PdTe(10-10) contact on CuPN2(100) by ML-r2SCAN+rVV10 with HSE06 band edges (remark: this method failed a lab check) => n-type barrier height 2.2 eV